A fitted model's guesses for materials that may not exist

Si0.8125Ge0.1875/Si heterojunction, coherently strained to (110)-oriented Ge by ML-HSE06 + spin-orbit coupling (remark: this method failed a lab check) => hole barrier from the first layer into the second 0.10 eV
YLuO3/KTaO3 heterojunction, coherently strained to (001)-oriented SrTiO3 by an ML model of a dielectric-dependent hybrid + spin-orbit coupling (remark: this method failed a lab check) => hole barrier from the first layer into the second 0.57 eV
Cu2GaCa2Sr2Ba2 (100) surface (C2) by ML-DFT-r2SCAN => surface energy 0.42 J/m²
WRh12Cu2V (P4/mmm) by ML-DFT-r2SCAN => bulk modulus 263 GPa
a-Si0.72Al0.28O1.594N0.177 by ML-r2SCAN with HSE06's shift (remark: a learned potential made the glass; this method failed a lab check) => estimated Tauc gap 6.21 eV
AlAuTe2 (110) surface (I-42d) by ML-r2SCAN+rVV10 => ionization potential 5.29 eV
Ti2In3 (P4/m) by ML-DFT-r2SCAN => shear modulus 54 GPa
a-(Sc2O3)0.667(SiO2)0.333 by ML-r2SCAN+rVV10 (remark: a learned potential made the glass) => Young's modulus 122 GPa
YHoNa2Se4 (R-3m) by ML-DFT-r2SCAN (remark: 4f levels left out) => estimated band gap 2.30 eV
Cd2Na3Ba2CsI12 (100) surface (P2_1) by ML-r2SCAN+rVV10 => surface energy 0.22 J/m²
YTe/CdSe(000-1) by ML-r2SCAN with HSE06 band edges (remark: this method failed a lab check) => electron barrier -0.17 eV
Ir3NbHf4 (001) surface (I4/mmm) by ML-DFT-r2SCAN => work function 3.87 eV
a-(Y2O3)0.438(Ga2O3)0.39(Al2O3)0.076(TiO2)0.095 by an ML model of a learned potential => density 4.63 g/cm³
Bi6Ni7Mg3As (Cmmm) by ML-DFT-PBEsol => shear modulus 24.6 GPa
GaZn2AgS4 (I-42m), Ag vacancy defect, defect formation energy minimized over growth conditions by ML-r2SCAN with HSE06 band edges (remark: further charges may be stable) => formation energy with Fermi level in mid gap 0.10 eV
BaMnSc2S5 (Cmcm), (010) surface, from the bulk band edges by ML-r2SCAN+rVV10 => ionization potential 5.90 eV